Rough figures, taken from calculations and perturbed at random

approximate HSE06 run on silicon, H_i interstitial beside Sb at a Si site finished: energy released by the reaction Sb_Si(+1) + H_i(+1) → Sb_Si–H_i(+2) = -0.37 eV
approximate HSE06 run on monoclinic HfO2, C_O-Mg_Hf complex finished: reaction energy gain for C_O(+2) + Mg_Hf(-2) → C_O–Mg_Hf(0) = 2.08 eV